# ML estimates (not first-principles results)

Ba4GaTa3O12 (Im-3m); ML-r²SCAN; Young's modulus 232 GPa
DyCu2Al5 (Immm); ML-r²SCAN; Young's modulus 165 GPa
Mo3NiSi4 (R3); ML-r²SCAN; Young's modulus 302 GPa
C18H20N4O8 (P-1); ML-r2SCAN+rVV10; Young's modulus 17.5 GPa